Estimates for ideal, clean interfaces

| crystal | theory | remark | work of separation [J/m²] |
|---|---|---|---|
| Ta2C(01-11) [P-3m1]/YPd3(110) [Pm-3m] interface | estimated r2SCAN+rVV10 | - | 3.43 |
| P41212 TeO2(100) on R-3m NaInSe2(10-11) | estimated r2SCAN+rVV10 | - | 0.66 |
| TaB2(10-12) [P6/mmm]/BaPd(010) [Cmcm] interface | estimated r2SCAN+rVV10 | - | 2.26 |
| Ta(110)/CaCO3(10−14) interface | estimated r2SCAN+rVV10 | this method failed a lab check: a work of adhesion's change between two substrates | 1 |